Estimates, from a fitted model

Table. ML-estimated band gap [eV].
Pr<sub>3</sub>WO<sub>7</sub> = 2.4
BiSCl<sub>0.7</sub>I<sub>0.3</sub> = 1.7
SiTl<sub>4</sub>Se<sub>4</sub> = 1.6
Os<sub>0.8</sub>Ru<sub>0.2</sub>S<sub>1.92</sub> = 1.8
NaSbI<sub>3</sub> = 1.6
Na<sub>2</sub>Ir<sub>0.78</sub>Ru<sub>0.22</sub>O<sub>3</sub> = 0.43
KLaGeTe<sub>4</sub> = 1.3
Co<sub>0.8</sub>Fe<sub>0.2</sub>S<sub>0.89</sub> = 0.51
Dy2S2O7 = 6.2
Cd<sub>0.63</sub>Zn<sub>0.37</sub>Se = 2.0
La<sub>0.01</sub>Ce<sub>0.99</sub>Cd<sub>3</sub>P<sub>3</sub> = 0.71
Si<sub>0.18</sub>Ge<sub>0.82</sub> = 0.9